Surrogate-model predictions

ML-r2SCAN+rVV10 gives Mn<sub>2</sub>Au (001) covered by MgAu (100) a separation work of 3.18 J m-2. ML-r2SCAN+rVV10 gives MoGe<sub>2</sub> (100) covered by Zr (10-10) a separation work of 3.67 J m-2. ML-r2SCAN+rVV10 gives PbS (100) covered by Cu<sub>2</sub>CdGeTe<sub>4</sub> (001) a separation work of 0.54 J m-2. ML-r2SCAN+rVV10 gives TiAl (001) covered by Pt<sub>3</sub>Ge<sub>2</sub> (001) a separation work of 4.4 J m-2. ML-r2SCAN+rVV10 predicts that Pm-3m RbAu(110) on Pnma MoO3(100) has a separation work of 0.91 J m-2. ML-r2SCAN+rVV10 predicts that monoclinic Al<sub>2</sub>O<sub>3</sub> (100) covered by Li<sub>3</sub>PO<sub>4</sub> (101) has a separation work of 0.87 J m-2. ML-r2SCAN+rVV10 predicts that YTaO<sub>4</sub> (010) covered by hexagonal GaN (10-10) has a separation work of 1.53 J m-2. ML-r2SCAN+rVV10 predicts that NiAs (10-11) covered by Ti<sub>3</sub>SiC<sub>2</sub> (0001) has a separation work of 4.48 J m-2. ML-r2SCAN+rVV10 predicts that MgSc<sub>2</sub>S<sub>4</sub> (110) covered by TiW (110) [bcc (110)] (remark: this method failed a lab check: work of separation) has a separation work of 2.06 J m-2. ML-r2SCAN+rVV10 predicts that WS<sub>2</sub> (0001) covered by Li<sub>3</sub>P (0001) has a separation work of 0.41 J m-2. ML-r2SCAN+rVV10 gives Zr (0001) covered by Pt<sub>3</sub>Si (110) a separation work of 5.15 J m-2. ML-r2SCAN+rVV10 predicts that WSi<sub>2</sub> (101) covered by Zr<sub>5</sub>Al<sub>3</sub>C (10-10) has a separation work of 3.3 J m-2. ML-r2SCAN+rVV10 gives In<sub>2</sub>S<sub>3</sub> (001) covered by Nb<sub>3</sub>Sn (110) (remark: this method failed a lab check: work of separation) a separation work of 3.06 J m-2. ML-r2SCAN+rVV10 gives Pm-3m KZnF3(100) on Fm-3m PbTe(100) a separation work of 0.52 J m-2. ML-r2SCAN+rVV10 gives R-3m ScAlCO(01-12) on Fm-3m MgSe(100) a separation work of 0.49 J m-2. ML-r2SCAN+rVV10 gives CaZn<sub>2</sub>As<sub>2</sub> (0001) covered by Ca<sub>2</sub>Nb<sub>2</sub>O<sub>7</sub> (110) a separation work of 0.6 J m-2. ML-r2SCAN+rVV10 gives ScSe (100) covered by Ir<sub>2</sub>Si (001) a separation work of 2.75 J m-2. ML-r2SCAN+rVV10 gives Pm-3n Nb3Sn(110) on Pm-3m TbHg(110) a separation work of 3.09 J m-2. ML-r2SCAN+rVV10 gives Fm-3m YSe(100) on P21/m HfTe3(001) a separation work of 1.21 J m-2. ML-r2SCAN+rVV10 predicts that TaO<sub>2</sub> (101) covered by SrTl (110) has a separation work of 1.22 J m-2. ML-r2SCAN+rVV10 predicts that GaSb (110) covered by WN (10-12) (remark: this method failed a lab check: work of separation) has a separation work of 2.29 J m-2. ML-r2SCAN+rVV10 gives trigonal SiO<sub>2</sub> (10-10) covered by CaO<sub>2</sub> (001) a separation work of 1.48 J m-2. ML-r2SCAN+rVV10 gives Cu<sub>3</sub>Sn (021) covered by PtSe<sub>2</sub> (0001) a separation work of 0.76 J m-2. ML-r2SCAN+rVV10 gives Pm (0001) covered by Ir<sub>4</sub>Si<sub>5</sub> (100) a separation work of 3.48 J m-2. ML-r2SCAN+rVV10 predicts that Cu (111) covered by NiGe (001) has a separation work of 2.69 J m-2. ML-r2SCAN+rVV10 predicts that Fm-3m Ag(111) on C2/m AlNbO4(110) (remark: this method failed a lab check: work of separation) has a separation work of 0.68 J m-2. ML-r2SCAN+rVV10 predicts that Pmmn Cu3Al(001) on Fm-3m Cu(100) has a separation work of 3.27 J m-2. ML-r2SCAN+rVV10 predicts that Fm-3m Co2FeAl(110) on P42/ncm AuI(001) (remark: this method failed a lab check: work of separation) has a separation work of 0.85 J m-2. ML-r2SCAN+rVV10 gives Ca<sub>3</sub>GeO (110) covered by Yb (111) (remark: this method failed a lab check: work of separation) a separation work of 1.32 J m-2. ML-r2SCAN+rVV10 predicts that SrMoO<sub>4</sub> (001) covered by AlP (100) has a separation work of 1.38 J m-2. ML-r2SCAN+rVV10 gives RbIO<sub>3</sub> (11-20) covered by SrTa<sub>2</sub>O<sub>6</sub> (001) a separation work of 0.93 J m-2. ML-r2SCAN+rVV10 gives tetragonal ZrO<sub>2</sub> (001) covered by TmIn<sub>3</sub> (100) (remark: this method failed a lab check: work of separation) a separation work of 1.36 J m-2.